Estimated by a model fitted to DFT

When fcc Cu (100) grown on orthorhombic SiS2 (010) is calculated with ML-predicted r2SCAN+rVV10 (remark: this method failed a lab check: work of separation), the ideal work of separation is 0.53 J/m².